Surrogate-model predictions (not first-principles results):

BaInBi3 (Pmn21) by ML-HSE => estimated band gap 0.0 eV
Zn6Cr16Fe2SiS34 (P-1) by ML-GW (G₀W₀@r2SCAN) => estimated band gap 0.8 eV
rhombohedral CsPd2S3 (#166) by ML-HSE => estimated band gap 1.8 eV
TlTaW2O10 (Amm2) by ML-HSE => estimated band gap 2.7 eV
Si3Ni5Sn2Te5 (Immm) by ML-HSE => estimated band gap 0.0 eV
hexagonal GdRhO3 (#194) by ML-DD-r2SCANH with spin-orbit coupling => estimated band gap 2.9 eV
rhombohedral Pt3Ag8 (#148) by ML-HSE => estimated band gap 0.0 eV
rhombohedral Ge2ON2 (#146) by ML-HSE => estimated band gap 4.3 eV
orthorhombic CsCu3Bi4H2O9 (#31) by ML-HSE => estimated band gap 2.3 eV
Ti4BTe2 (I4/m) by ML-HSE => estimated band gap 0.0 eV
monoclinic Mg4Be3ZnCd8Se16 (#11) by ML-GW (G₀W₀@r2SCAN) => estimated band gap 2.9 eV
monoclinic S2O2F3 (#15) by ML-HSE => estimated band gap 3.6 eV
rhombohedral CaCd3As2S7 (#155) by ML-HSE => estimated band gap 2.9 eV
monoclinic LiTi2N3 (#9) by ML-HSE => estimated band gap 1.6 eV
monoclinic Mg10TiSnO8(YO3)4 (#12) by ML-HSE => estimated band gap 4.8 eV
trigonal Li2CeBiSe4 (#164) by ML-HSE => estimated band gap 2.1 eV
rhombohedral SrZnTe2 (#160) by ML-HSE => estimated band gap 1.4 eV
triclinic Rb3GaCl6 (#2) by ML-HSE => estimated band gap 5.5 eV
orthorhombic HgCdTe2As4 (#17) by ML-DD-RSH-CAM with spin-orbit coupling => estimated band gap 0.9 eV
monoclinic Na3AmUTi2S8 (#10) by ML-HSE => estimated band gap 0.2 eV
tetragonal AgThNTe (#129) by ML-G0W0 with spin-orbit coupling => estimated band gap 1.9 eV
trigonal Mn3Ni5Ir8Pt (#164) by ML-HSE => estimated band gap 0.0 eV
rhombohedral BC2N (#160) by ML-HSE => estimated band gap 4.1 eV
RbTlEr4Mo2W4O24 (P21) by ML-PBE0 (remark: 4f levels left out) => estimated band gap 2.9 eV
ZrTl3Sb4Pb4O20 (R3m) by ML-HSE => estimated band gap 0.0 eV
La13Gd3O23 (P3m1) by ML-HSE => estimated band gap 1.4 eV
monoclinic C13H10Cl2N2O (#15) by ML-HSE => estimated band gap 4.0 eV
Rb2MoO2F4 (C2/m) by ML-HSE => estimated band gap 5.0 eV
Rb2NpCeC4 (P2/m) by ML-HSE => estimated band gap 0.0 eV
tetragonal ZnSn30Sb7As10S14 (#123) by ML-HSE => estimated band gap 0.0 eV
Ga2AsSb (I-42d) by ML-HSE => estimated band gap 0.9 eV
BeHg3At9Se (F-43m) by ML-HSE => estimated band gap 0.0 eV